Approximate values: calculated results with some random noise added.

We consider diffusion of the Cl(O)-V(O) complex in Y2O3 (yttrium oxide) (#206, bixbyite, triply positive), for which the approximate DFT-r2SCAN 3D migration barrier is about 2.05 eV.
For a Sn(C)-Ge(C) pair in diamond (carbon) (remark: Ge_C–Sn_C(+2) may not be converged; Ge_C–Sn_C(+1) may not be converged), approximate DFT-r2SCAN gives the double donor level (+1/+2) above E_v as -0.23 eV.
Our approximate r2SCAN+rVV10 with HSE06 band edges estimate of the valence band offset E_v(WS2) − E_v(Ca(OH)2) for a Ca(OH)2/WS2 heterobilayer (remark: this method failed a lab check: barrier for holes) is 0.27 eV.
In the case of Sn in place of Al or Ga at the interface of Al0.25Ga0.75N on GaN(0001) (0.95×10¹⁴ per cm²), the dopant energy at the interface relative to that in bulk Al0.25Ga0.75N from approximate DFT-r2SCAN is -0.05 eV.
For Si0.40625Ge0.59375/Si0.0625Ge0.9375 on Ge(001), we find the approximate HSE06 + SOC valence band offset E_v(Si0.40625Ge0.59375) − E_v(Si0.0625Ge0.9375) to be about -0.09 eV.
Here the change in electron Schottky barrier height for Sn for Si in the film (site 3, with 5 Ti and 2 Si as neighbours) at a contact of amorphous Ti0.50Si0.50 on Si, sample 23 is given by approximate r2SCAN (VASP, relaxed, k points: 4, spin orbit: False) as about 0.0 eV.
For a film of Ti2O(01-11) [P-3m1] on AlInN2(100) [Pmc21] [wurtzite (11-20)] (remark: this method failed a lab check: a barrier's change between two metals on one substrate), we find the approximate r2SCAN+rVV10 with HSE06 band edges n-type Schottky barrier to be 0.2 eV.
If approximate DFT-r2SCAN is used for a Σ17(410) grain boundary in Cu with substitutional S at the tight site, the resulting segregation energy normalized by the number of defects is -1.17 eV.
Based on approximate HSE06 + SOC, the change in electron Schottky barrier height for Sn in a void of the film (site 2, with 3 Ti and 6 Si as neighbours) at a contact of amorphous Ti0.50Si0.50 on Si, wide sample 7 is estimated at 0.0 eV.
For a PtTa gate on a-ZrO2 (remark: a learned potential made the glass), the approximate DFT-r2SCAN ideal work of separation with unrelaxed surfaces is 3.47 J m-2.
In the case of diffusion of the O(F)-V(F) complex in CaF2 (calcium fluoride) (#225, fluorite-type, net charge 0), the highest saddle-point energy for solute jumps from approximate DFT-HSE06 is 0.9 eV.
Applied to the In0.5Ga0.5As/InP(001) heterojunction with an interfacial Cl interstitial (1.43×10¹⁴/cm²) (remark: a nearly equal site gives another shift), approximate DFT-HSE06 gives the dopant energy at the interface relative to that in bulk In0.5Ga0.5As as 0.11 eV.
The short answer is that the approximate DFT-HSE06 acceptor level (-1/0) above E_v for an O(N)-Be(B) pair in h-boron nitride (remark: at or just beyond a band edge in HSE06) is about 6.1 eV.
For reference, the approximate HSE06 + SOC conduction band offset E_c(Zn0.875Cd0.125S0.625Te0.375) − E_c(Zn0.5Mg0.5S) for Zn0.5Mg0.5S/Zn0.875Cd0.125S0.625Te0.375 on Zn0.5Mg0.5S(110) is 0.08 eV.
Evaluating the segregation energy normalized by the number of defects for the S-doped Cu Σ5(210) GB (tight-site substitution, 2× cell) with approximate r2SCAN (VASP, on a learned potential's structure, coarse mesh) gives about -0.82 eV.
